# A fitted model's guesses for known or invented materials

triclinic Ta$_2$Te$_2$Se$_7$ (space group No. 2) by ML-r²SCAN+rVV10 -> first moment of the normalized phonon density of states 141 1/cm